Neural-network predictions (not calculations)

crystal	symmetry	system	method	migration energy barrier [eV]
Hf4Co2In5	Pbam	Hf migration by the vacancy mechanism, path: the easiest	ML-r²SCAN on a learned potential's paths	2.17